Machine-learning estimates, not calculations

| formula | space group | system | functional | result |
|---|---|---|---|---|
| diamond cubic Si | Fd-3m | S on Si's site next to Sr on Si's site | ML-predicted HSE | E_bind (positive if bound) for Fermi level at the conduction band minimum 2.22 eV |
| zinc oxide (ZnO) | - | sodium–iron defect pair (Na_Zn–Fe_Zn) | ML-estimated HSE | E_bind (positive if bound) for Fe_Zn^{0} + Na_Zn^{-1} ⇌ (Fe_Zn–Na_Zn)^{-1} 0.08 eV |
| boron nitride (BN) | F-43m | boron–fluorine defect pair (B_i–F_N) | ML-HSE | E_bind (positive if bound) for neutral defects 4.01 eV |
| ordered Hf0.5Zr0.5O2 | Pc | titanium–lithium defect pair (Ti_Hf–Li_Hf), alloy with ordered site occupancy | surrogate HSE | E_bind (positive if bound) for Fermi level in the middle of the gap 0.33 eV |